ML-DFT (r2SCAN) gives an isolated Si impurity in hexagonal La in #194 an enthalpy of dissolution of the solute from its elemental form of -1.04 eV.
ML-hybrid DFT (HSE06) predicts that GaSbTe3 in P21/m has a predicted E_g of 0.16 eV.
ML-r²SCAN+rVV10 gives L21 Co₂FeGa(111) on top of cubic strontium titanate (100) (remark: this method failed a lab check) an interfacial work of separation of 2.39 J m-2.
ML-DFT (r2SCAN) predicts that trigonal Lu₂Ni₆Th₂O₆Se₇ in #156 has a predicted E_g of 0.19 eV.
ML-r²SCAN+rVV10 predicts that orthorhombic HgCd₂Te₂Se(1 1 0) surface in #36 (from the bulk band edges) has an ionisation energy of 5.48 eV.
ML-r²SCAN+U and HSE06 predicts that ZrV2O6 in Cm has an electronic part of the relative permittivity (ε_el) of 5.31.
ML-r²SCAN+rVV10 gives zinc-blende zinc telluride (111)A on top of rhombohedral indium monoselenide (0001), lattice match 2 (remark: this method failed a lab check) an interfacial work of separation of 0.30 J m-2.
ML-r²SCAN+rVV10 with HSE06 band edges gives an indium(101) contact to single-layer zirconium trisulfide (remark: this method failed a lab check) an electron Schottky barrier of 0.04 eV.
ML-DFT (r2SCAN) predicts that the crystalline HfZrN₂/a-SiO₂ interface (remark: a learned potential made the glass) has an unrelaxed work of separation of 0.79 J m-2.
ML-r²SCAN+U gives rhombohedral Se₃VO₆ in #148 a ΔE_f of -1.23 eV per atom.
ML-DFT (r2SCAN) gives rhombohedral YRu₃Si₇ in #167 a plasma energy ħω_p of 2.15 eV.
ML-DFT (r2SCAN) predicts that orthorhombic K₂Zn₅As₄(1 3 0) surface in #63 has a γ_surf of 0.44 J m-2.
ML-r²SCAN+U and HSE06 predicts that orthorhombic Ba₃Sr₂CaF₁₂ in #36 has an electronic part of the relative permittivity (ε_el) of 2.18.
ML-r²SCAN with HSE06's shift predicts that amorphous Si43La42Ba15 oxide (remark: a learned potential made the glass; this method failed a lab check) has a predicted optical gap E_opt from Tauc extrapolation of 5.99 eV.
ML-DFT (r2SCAN) gives orthorhombic NaF in #63 a ΔE_f of -2.91 eV per atom.
ML-DFT (r2SCAN) predicts that monoclinic BaMg₃Ge₂(2 0 1) surface in #12 has a γ_surf of 0.69 J m-2.